Output of a DFT surrogate:

We ran ML-r2SCAN on As2 Fe1 Mn1 (space group No. 160) and found that its characteristic Debye temperature Θ is 319 K.